Neither calculated nor measured, every value below is a machine-learned model's estimate of what the named method would find. Some random noise has been added.

Based on ML-estimated HSE06 hybrid DFT, the overall cluster binding energy (all species neutral, positive when more stable than the fully separated parts) for the dopant-decorated vacancy Te2Ga2V in Si is estimated at 8.4 eV.
The entry for interstitial Cu sitting between the RhGe film and the Ge(100) surface (remark: an idealized interface) records the ML-estimated r2SCAN meta-GGA segregation energy (dopant energy at the best interface site minus that inside the semiconductor) as -2.0 eV.
System: Ga on Ge's site next to interstitial Hf in zinc-blende SiGe (F-43m, an ordered alloy); functional: ML-estimated HSE06 hybrid DFT; binding energy Eb (isolated defects minus complex) for neutral defects: about 1.57 eV.
The relaxed film-substrate work of separation obtained with ML-estimated r2SCAN+rVV10 for Nb(110) in contact with Ti-terminated Ti₂AlN(0001) across an interface containing S impurities at 3.9e14 cm⁻² (remark: this method has passed no lab check, and failed one on pairs that react) is 3.2 J/m2.
Question: For the La(111)/TiN(001) interface after the addition of Cl impurities at 5.6e14 cm⁻² (remark: not checked against measurements), what is the film-substrate work of separation (including relaxation, with the impurity remaining on the surface where it is more stable) in ML-estimated r2SCAN meta-GGA? Answer: 0.4 J/m2.
Our ML-estimated r2SCAN meta-GGA estimate of the interfacial dopant segregation energy for the Fe_i defect at the TiGe₂ (C54)/Si(111) interface (remark: an idealized interface) is -2.3 eV.
With exchange and correlation described by ML-estimated HSE06 hybrid DFT, the E_bind for neutral defects (isolated defects minus complex) for Cr_i–Hf_i in zinc-blende ZnSe (F-43m, No. 216) is about 1.59 eV.
With exchange and correlation described by ML-estimated r2SCAN meta-GGA, the energy of segregation (dopant at the optimal interface site minus dopant in the semiconductor) for Bi at a site normally held by Si at the interface of SiGe(100) with an overlayer of Sr (fcc) (remark: an idealized interface) is -1.88 eV.
For the best-site segregation energy for the Sb_Si substitutional defect where CuAl (relaxed from COD 9017528) meets Si(110) (remark: an idealized interface), the ML-estimated r2SCAN meta-GGA value is about -1.2 eV.
System: a monovacancy with three Be and one Ga substituted in its first shell in germanium (Ge) (remark: all defects neutral); functional: ML-estimated HSE06 hybrid DFT; overall binding energy: 2.2 eV.
Within ML-estimated r2SCAN meta-GGA, the segregation energy (best interface site versus semiconductor bulk, negative values favour pile-up) for an interstitial Fe atom at the interface of Si(111) with an overlayer of Nb₃Ir (remark: an idealized interface) comes to -1.5 eV.
ML-estimated HSE06 hybrid DFT predicts the pairing energy (neutral pair from neutral constituents, positive = bound) for H on O's site next to interstitial H in α-quartz SiO2 (P3221) to be 2.94 eV.
System: the Ca₅Ge₃ (relaxed from COD 1525750)/SiGe(100) interface with an extra H atom between lattice sites (remark: an idealized interface); functional: ML-estimated r2SCAN meta-GGA; dopant segregation energy: -1.0 eV.
The ML-estimated r2SCAN meta-GGA data give the interfacial work of separation for Rh(111) on WO₃(010) with Mg at a dose of 8.1e14 cm^-2 trapped beneath the film (remark: not checked against measurements) as 1.80 J/m2.
For the pair binding energy (positive = bound) for neutral pair from neutral constituents for interstitial C next to interstitial S in 2H-MoS2 (P63/mmc), the ML-estimated HSE06 hybrid DFT value is about 0.54 eV.
Note that the ML-estimated HSE06 hybrid DFT complex binding energy (positive if bound) for neutral defects for Sn on La's site next to interstitial Hf in rhombohedral LaAlO3 (R-3c) is 4.4 eV.
